Surrogate-model predictions

compound; theory; remark; ideal work of separation [J/m^2]
YAg(110)/Ga₄GeO₈(201̄) junction; ML-estimated r2SCAN+rVV10; this method failed a lab check: work of separation; 1.33
silicon(110)/calcium zirconate (010) junction; ML-estimated r2SCAN+rVV10; -; 1.55
Nb(110) on B-ended ScB2(0001) (aluminium diboride structure); ML-estimated r2SCAN+rVV10; this method has passed no lab check, and failed one on pairs that react; 7.16
Pm-3m ThRh3(110) on Ima2 Ba2In2O5(100); ML-estimated r2SCAN+rVV10; this method failed a lab check: work of separation; 3.77
copper(100)/CuBSe₂(101) junction; ML-estimated r2SCAN+rVV10; this method failed a lab check: work of separation; 1.75
yttrium phosphide (100)/TlErS₂(0001) junction; ML-estimated r2SCAN+rVV10; this method failed a lab check: work of separation; 0.32
Fm-3m Rh2P(110) on P4/mmm MnPt(001); ML-estimated r2SCAN+rVV10; -; 3.69
CuAu(001)/molybdenum disilicide (001) junction; ML-estimated r2SCAN+rVV10; -; 3.63
silicon disulfide (010)/strontium stannate (010) junction; ML-estimated r2SCAN+rVV10; -; 0.34
I41md NbAs(001) on R-3m RbDyO2(0001); ML-estimated r2SCAN+rVV10; this method failed a lab check: work of separation; 0.32
corundum-structured alumina(011̄2) covered by AgMg(110); ML-estimated r2SCAN+rVV10; this method failed a lab check: a work of adhesion's change between two substrates; 1.19
FeNi(101)/dimolybdenum carbide (111) junction; ML-estimated r2SCAN+rVV10; -; 3.64
yttrium orthoaluminate (001) covered by titanium nitride (001); ML-estimated r2SCAN+rVV10; this method failed a lab check: a work of adhesion's change between two substrates; 1.49
C2/c Ta6S(10-1) on P-3m1 Ta2C(0001); ML-estimated r2SCAN+rVV10; -; 4.42
Fd-3m HfMo2(111) on Im-3m W(110); ML-estimated r2SCAN+rVV10; -; 6.13
LaGa₂(101̄2)/barium zirconate (100) junction; ML-estimated r2SCAN+rVV10; this method failed a lab check: work of separation; 1.82
P63/mmc Be(0001) on P63mc PbI2(0001); ML-estimated r2SCAN+rVV10; this method failed a lab check: work of separation; 0.18
TaRu(110)/ErMg(111) junction; ML-estimated r2SCAN+rVV10; -; 3.27
hafnium triselenide (001)/boron suboxide (0001) junction; ML-estimated r2SCAN+rVV10; -; 1.16
niobium diarsenide (201̄)/Ga₃PO₇(112̄0) junction; ML-estimated r2SCAN+rVV10; this method failed a lab check: work of separation; 1.57
YPd₃(111)/barium magnesium tungstate (111) junction; ML-estimated r2SCAN+rVV10; this method failed a lab check: work of separation; 2.25
rubidium auride oxide (110)/BaSiN₂(010) junction; ML-estimated r2SCAN+rVV10; -; 1.03
magnesium(0001)/nickel monoboride (111) junction; ML-estimated r2SCAN+rVV10; -; 2.14
thallium(101̄0)/Co₂AlSi₂(011̄1) junction; ML-estimated r2SCAN+rVV10; -; 1.27
I41/amd Sn(110) on P-421m BaTe3(001); ML-estimated r2SCAN+rVV10; this method failed a lab check: work of separation; 0.53
Nb₄N₅(100)/beryllium(101̄0) junction; ML-estimated r2SCAN+rVV10; -; 3.09
indium monotelluride (100)/barium chloride (100) junction; ML-estimated r2SCAN+rVV10; this method failed a lab check: work of separation; 0.26
VRh₃(111)/tungsten disilicide (110) junction; ML-estimated r2SCAN+rVV10; -; 4.98
MgAg(110)/lithium selenide (110) junction; ML-estimated r2SCAN+rVV10; this method failed a lab check: work of separation; 0.73
aluminum(111)/hafnium ditelluride (0001) junction; ML-estimated r2SCAN+rVV10; -; 0.43
nickel subsulfide (101̄1)/barium zinc fluoride (010) junction; ML-estimated r2SCAN+rVV10; this method failed a lab check: work of separation; 0.38
Pm-3m TmIn3(110) on Fd-3m YIr2(110); ML-estimated r2SCAN+rVV10; -; 3.38